Q: What does ML-r2SCAN+rVV10 give for a neutral vacant silicon site in I2SiTe in I-42d (μ_Si at the Si-rich limit)?
A: The E_f is 1.40 eV.

Task: estimate the ML-r²SCAN result for glassy Ni68Tc23Ti9 (remark: a learned potential made the glass).
Answer: per-atom formation energy 0.02 eV per atom